Machine-learning estimates, not calculations

Ni$_3$N(0001) (P6$_3$22)/MoO$_3$(100) (Pnma) was studied in ML-predicted r2SCAN+rVV10 (remark: this method failed a lab check: work of separation), where its work of separation (WoS) equals 1.43 J m-2.
Within ML-predicted r2SCAN+rVV10, Fm-3m Cu(100) on F-43m AgI(110) (remark: this method failed a lab check: work of separation) is found to have a work of separation (WoS) of 1.14 J m-2.
Fm-3m Pt(111) on P6/mmm YSi2(11-20) was studied in ML-predicted r2SCAN+rVV10, where its work of separation (WoS) equals 3.77 J m-2.
Pbcn V2C(010) on Fm-3m KI(110) was studied in ML-predicted r2SCAN+rVV10 (remark: this method failed a lab check: work of separation), where its work of separation (WoS) equals 0.83 J m-2.
ZnCl$_2$(010) (Pna2$_1$)/Sr$_2$TiO$_4$(001) (I4/mmm) was studied in ML-predicted r2SCAN+rVV10, where its work of separation (WoS) equals 0.76 J m-2.
Within ML-predicted r2SCAN+rVV10, the lithium niobate-structured LiNbO$_3$(11$\bar{2}$0)–Os(0001) interface (remark: this method failed a lab check: a work of adhesion's change between two substrates) is found to have an interfacial cleavage energy of 1.49 J m-2.
Within ML-predicted r2SCAN+rVV10, P63/mmc GaSe(0001) on F-43m CdTe(110) is found to have a work of separation (WoS) of 0.19 J m-2.
Within ML-predicted r2SCAN+rVV10, I4/m Nb5Te4(110) on P-3m1 TiSe2(0001) is found to have a work of separation (WoS) of 0.32 J m-2.